Estimates, from a fitted model

Columns: ML-estimated thermal conductivity [W/(m K)]; ML-estimated CTE [10⁻⁶ K⁻¹]; ML-estimated melting point [K]; ML-estimated formation enthalpy [eV/atom]; ML-estimated mean atomic volume [Å³]
HfNb6Sn6Ir: 4.59 9.5 1858 -0.38 19.6
MoOCl: 8.2 13.5 1180 -1.56 17.0
Sr3Cu2Bi2O8: 2.25 13.2 1489 -1.94 14.8
NiGe3P4: 8.5 8.2 1024 -0.22 18.7
Sr2TeSe: 4.44 14.6 2081 -2.16 33
Mo3N4: 18.9 6.5 2011 -0.44 10.2
Mg2Ge0.11C0.89: 8.2 11.3 1655 -0.10 14.6
BeIn2GeSe6: 1.21 9.5 1143 -0.62 25